Estimates, from a fitted model

# ML-estimated atomic volume [Å³ per atom]; ML-estimated temperature of fusion [K]; ML-estimated ΔH_f [eV/atom]; ML-estimated Knoop hardness [GPa]
BrH$_{5}$NOSi$_{7}$ is 16.73, 680, -0.38, 2.96
GaIrNd is 19.91, 1600, -0.77, 5.9
NRb$_{3}$ is 44.1, 570, 0.08, 0.59
C$_{20}$CoF$_{28}$N$_{2}$ is 12.88, 370, -1.20, 1.80
C$_{2}$F$_{8}$N$_{3}$Tl$_{3}$Y$_{2}$ is 16.59, 830, -2.18, 2.09
As$_{6}$Fe$_{5}$K$_{3}$O$_{24}$ is 14.07, 1200, -1.68, 5.1
Cu$_{3}$S$_{26}$SrTi$_{15}$ is 18.36, 1600, -1.47, 4.98
As$_{0.04}$KO$_{17}$P$_{3.96}$V$_{3}$ is 12.67, 1200, -2.49, 7.4